Estimated by a model fitted to DFT

zinc blende SiGe, Na_i–B_Ge complex, ordered alloy by surrogate HSE06 hybrid DFT => pairing energy (positive if bound) for B_Ge^-1 + Na_i^+1 ⇌ (B_Ge–Na_i)^0 0.29 eV
cubic carbon (C) in Fd-3m, No. 227, Sb_C–P_C complex by ML-HSE06 hybrid DFT => pairing energy (positive if bound) for EF at midgap -3.35 eV
alpha-aluminium oxide in R-3c, No. 167, Mn_i–Zn_Al complex by ML-predicted HSE06 hybrid DFT => pairing energy (positive if bound) for Zn_Al^-1 + Mn_i^+1 ⇌ (Zn_Al–Mn_i)^0 0.78 eV
monoclinic ZrO2 in P21/c, Mn on Zr's site next to interstitial N by surrogate HSE06 hybrid DFT => pairing energy (positive if bound) for Mn_Zr^+1 + N_i^+2 ⇌ (Mn_Zr–N_i)^+3 0.5 eV
diamond-cubic Ge in Fd-3m, N on Ge's site next to interstitial N by estimated HSE06 hybrid DFT => pairing energy (positive if bound) for N_Ge^0 + N_i^0 ⇌ (N_Ge–N_i)^0 2.08 eV
monoclinic HfO2 in P21/c, interstitial Cu next to interstitial Cu by surrogate HSE06 hybrid DFT => pairing energy (positive if bound) for Cu_i^+1 + Cu_i^+1 ⇌ (Cu_i–Cu_i)^+2 0.14 eV
monoclinic HZO (HfZrO4) in Pc, No. 7, V_O–Cu_Zr complex, ordered alloy by estimated HSE06 hybrid DFT => pairing energy (positive if bound) for EF at the CBM 0.41 eV
Si2N2O in Cmc21, C on N's site next to W on Si's site by ML-HSE06 hybrid DFT => pairing energy (positive if bound) for C_N^-1 + W_Si^-1 ⇌ (C_N–W_Si)^-2 -0.74 eV
hafnon (hafnium orthosilicate), Sc_Hf–La_Hf complex by surrogate HSE06 hybrid DFT => pairing energy (positive if bound) for La_Hf^0 + Sc_Hf^-1 ⇌ (La_Hf–Sc_Hf)^-1 0.19 eV
rhombohedral perovskite lanthanum aluminum oxide, Na_i–P_Al complex by estimated HSE06 hybrid DFT => pairing energy (positive if bound) for neutral defects 0.55 eV
CuAu-I ordered InGaAs2 in P-4m2, No. 115, V_Ga–Ti_Ga complex, ordered alloy by estimated HSE06 hybrid DFT => pairing energy (positive if bound) for EF at the VBM 0.44 eV
c-indium sesquioxide, Na_i–F_O complex by estimated HSE06 hybrid DFT => pairing energy (positive if bound) for neutral defects -0.33 eV